Compound & Method & Remark & Estimated Tauc optical gap [eV] \\
\hline
a-GeO$_2$-TiO$_2$ (38 mol% TiO$_2$, balance GeO$_2$) & ML-r2SCAN with HSE06's shift & a learned potential made the glass; this method failed a lab check & 4.6 \\
a-Al$_{0.54}$Si$_{0.33}$Hf$_{0.13}$O$_{0.79}$N$_{0.62}$ & ML-r2SCAN with HSE06's shift & a learned potential made the glass; this method failed a lab check & 4.4 \\
a-Ag$_{56}$Se$_{44}$ & ML-r2SCAN with HSE06's shift & a learned potential made the glass; this method failed a lab check & 1.0 \\
a-Si$_{0.59}$Zr$_{0.22}$B$_{0.19}$O$_{0.59}$N$_{0.88}$ & ML-r2SCAN with HSE06's shift & a learned potential made the glass; this method failed a lab check & 3.6 \\
a-Te$_{48}$Sb$_{39}$S$_8$As$_5$ & ML-r2SCAN with HSE06's shift & a learned potential made the glass; this method failed a lab check & 0.7 \\
a-Si$_{0.83}$Nb$_{0.15}$Ga$_{0.02}$O$_{1.61}$N$_{0.31}$ & ML-r2SCAN with HSE06's shift & a learned potential made the glass; this method failed a lab check & 4.0 \\
a-Te$_{48}$Se$_{29}$Mg$_{23}$ & ML-r2SCAN with HSE06's shift & a learned potential made the glass; this method failed a lab check & 1.1 \\
a-Se$_{47}$S$_{37}$As$_{16}$ & ML-r2SCAN with HSE06's shift & a learned potential made the glass; this method failed a lab check & 1.8 \\
amorphous Si81Hf19 oxynitride with 50% N & ML-r2SCAN with HSE06's shift & a learned potential made the glass; this method failed a lab check & 4.2 \\
amorphous Sb42P13Te45 & ML-r2SCAN with HSE06's shift & a learned potential made the glass; this method failed a lab check & 0.5 \\
a-TeO$_2$-Ta$_2$O$_5$ (molar ratio 77.3:22.7) & ML-r2SCAN with HSE06's shift & a learned potential made the glass; this method failed a lab check & 3.8 \\
amorphous Sb12As11Ge15S62 & ML-r2SCAN with HSE06's shift & a learned potential made the glass; this method failed a lab check & 2.2 \\
a-La$_{0.64}$In$_{0.29}$Zr$_{0.07}$O$_{0.61}$N$_{0.61}$ & ML-r2SCAN with HSE06's shift & a learned potential made the glass; this method failed a lab check & 2.5 \\
amorphous La$_2$O$_3$-doped ZrO$_2$ (7.5 mol% La$_2$O$_3$) & ML-r2SCAN with HSE06's shift & a learned potential made the glass; this method failed a lab check & 5.1 \\
a-Hf$_{0.77}$B$_{0.14}$Na$_{0.09}$O$_{0.27}$N$_{1.02}$ & ML-r2SCAN with HSE06's shift & a learned potential made the glass; this method failed a lab check & 2.9 \\
amorphous Ge7Se76Si17 & ML-r2SCAN with HSE06's shift & a learned potential made the glass; this method failed a lab check & 1.8 \\